Fe7Co4Ga (P-1) | ML-DFT (r2SCAN) | plasma frequency: 5.41 eV
LaY₇Zr₈Zn₁₂ (Cm) | ML-DFT (r2SCAN) | plasma frequency: 1.81 eV
Ni₇SnSb₂Al₂ (I4/mmm) | ML-DFT (r2SCAN) | plasma frequency: 4.29 eV
Y₈Sc₄Cu₃Pt₈ (Pc) | ML-DFT (r2SCAN) | ħω_p (r²SCAN): 2.18 eV
NiHg (P4/mmm) | ML-DFT (r2SCAN) | plasma frequency: 5.90 eV
Ag₄Te₂S (C2/m) | ML-DFT (r2SCAN) | plasma frequency: 1.67 eV
La₂Co₅B₄ (Cmm2) | ML-DFT (r2SCAN) | plasma frequency: 2.16 eV
CaCu2Sn2 (I4/mmm) | ML-DFT (r2SCAN) | plasma frequency: 5.92 eV
Pt₂PdSn (P6₃/mmc) | ML-DFT (r2SCAN) | plasma frequency: 5.19 eV
Rh₄NiCr (I4/m) | ML-DFT (r2SCAN) | plasma frequency: 4.28 eV
CuAg2Al (P63/mmc) | ML-DFT (r2SCAN) | plasma frequency: 7.78 eV
Am₃CeO₄Se₃ (I4mm) | ML-DFT (r2SCAN) | plasma frequency: 0.96 eV